Estimates from a network trained on simulations for real and hypothetical materials (not first-principles results):

- Sc6ZnN4 (space group P-6m2): ML-DFT (r2SCAN) predicted bandgap 0.0 eV
- BaPd(NO2)4·H2O (space group P21/c): ML-hybrid DFT (HSE06) predicted bandgap 3.7 eV
- La2Mn3Al (02-21) surface (space group R-3m): ML-DFT (r2SCAN) work function Φ 3.1 eV
- CTi3O8 (10-2) surface (space group P-1), from the bulk band edges: ML-DFT (r2SCAN) IP 7.7 eV
- SiZrMgOxNy glass (Si:Zr:Mg = 65:19:16, O:N = 13:87): ML-r2SCAN+rVV10 (remark: a learned potential made the glass) Young modulus 192 GPa
- Ag4ScF7 (space group C2/m), Vac_F center: ML-DD-RSH-CAM (remark: further charges may be stable) ε(0/1-) − Ev 4.3 eV
- YIr on β-Ga2O3(100): ML-DFT (r2SCAN) interfacial energy -2.9 J/m2
- Si0.25Ge0.75/InP on AlSb(001): ML-HSE06 + spin-orbit coupling (remark: this method failed a lab check) conduction-band offset (InP minus Si0.25Ge0.75) 0.4 eV
- amorphous B31N18H34Si17 at 2.616 g/cm³: ML-DFT (r2SCAN) (remark: a learned potential made the glass) dielectric constant κ (static) 11
- GaSb/Al0.6875In0.3125As interface, strained to InP (001): ML-HSE06 + spin-orbit coupling (remark: this method failed a lab check) conduction-band offset (In0.3125Al0.6875As minus GaSb) -0.1 eV
- MgI2(01-11) (P-3m1) on SrN2O6(111) (Pa-3): ML-r2SCAN+rVV10 (remark: this method failed a lab check) ideal work of separation (W_sep) 0.3 J/m2
- SrTl (space group Pm-3m), (110) surface: ML-DFT (r2SCAN) work function Φ 2.9 eV
- Sr3AlO4F (space group I4/mcm): ML-hybrid DFT (HSE06) predicted bandgap 6.0 eV
- interface between IrGe and AlN(10-10): ML-r2SCAN with HSE06 band edges (remark: this method failed a lab check) n-SBH 2.9 eV
- Fm-3m TiN(100) on P63/mmc TiSe(10-10): ML-r2SCAN+rVV10 (remark: this method failed a lab check) ideal work of separation (W_sep) 0.8 J/m2
- Sb0.13P0.41S0.46 glass: ML-r2SCAN+D3 (remark: a learned potential made the glass) predicted electronic gap not counting tail states 1.8 eV
- Sr2Sc2O5 (space group C2/m), Cl_i center: an ML model of the study of a defect (r2SCAN, against HSE06's band edges) (remark: further charges may be stable) defect formation energy at mid-gap under the most favorable growth conditions 2.2 eV
- Cu9As4O18F2 (space group P-1): ML-r2SCAN+U predicted bandgap 1.9 eV
- Cu(111)/LaGaO3(010) (orthorhombic perovskite type) stack: ML-r2SCAN+rVV10 with HSE06 band edges n-SBH 2.9 eV
- As (space group R-3m), dilute Y solute: ML-r2SCAN+rVV10 solution enthalpy referenced to the pure solute element -1.2 eV
- Al3MgBi5 (space group P63/mcm), (11-20) surface: ML-DFT (PBEsol) work function Φ 4.1 eV
- TiV3 (010) surface (space group Immm): ML-RPBE E_ads(Cl) from RPBE -2.4 eV
- two-layer LaOI slab: ML-r2SCAN+rVV10 (remark: this method failed a lab check) work of adhesion (Wad) 0.26 J/m2
- amorphous Hf0.7Si0.3O1.71N0.19/SiGe gate stack: ML-r2SCAN with hybrid band edges (remark: a learned potential made the glass; this method failed a lab check) conduction-band offset (Hf0.7Si0.3O1.71N0.19 minus SiGe) 2.1 eV
- SiGaOxNy glass (Si:Ga = 89:11, O:N = 75:25): ML-r2SCAN+rVV10 (remark: a learned potential made the glass) Young modulus 104 GPa
- Mo(110) (Im-3m)/NaInSe2(10-14) (R-3m) contact: ML-r2SCAN+rVV10 with HSE06 band edges (remark: this method failed a lab check) n-SBH -0.1 eV
- monolayer PtS2 on Sb(0001): ML-r2SCAN+rVV10 Wad (unrelaxed) 0.3 J/m2
- two-layer CaB2N2H10 slab: ML-r2SCAN+rVV10 (remark: this method failed a lab check) work of adhesion (Wad) 0.28 J/m2
- CuAlSeS (space group Cc): ML-DFT (r2SCAN) (remark: without LO-TO splitting) maximum zone-center phonon frequency (no LO-TO splitting) 428 cm^-1
- amorphous Si74Zr26 oxide: ML-r2SCAN+rVV10 (remark: a learned potential made the glass) formation energy -3.1 eV atom⁻¹
- LaCaC4 (space group C2/m): ML-DFT (r2SCAN) E_f -0.2 eV atom⁻¹
- Ru3Al (space group I4/mmm): ML-DFT (r2SCAN) shear modulus of elasticity 130 GPa